ML-DFT-r2SCAN predicts that the (001) surface plane of Sr2CaO3 in #71 has an ionisation energy of 3.78 eV. ML-DFT-PBEsol predicts that the (010) surface of LiCa2SiN3 in P21/c has an ionisation energy of 2.97 eV. ML-r²SCAN+U gives the (100) surface plane of BaLa2Cu2O6 in #139 an ionisation energy of 4.34 eV. ML-r²SCAN+rVV10 predicts that the (311) surface of HfSn2O6 in Pbcn has an ionisation energy of 7.04 eV.